Surrogate-model predictions

ML-predicted r2SCAN gives Lu_Si + V_Si complex carrying total charge +3 in SiC (3C) a kinetic barrier to long-range diffusion of 5.06 eV.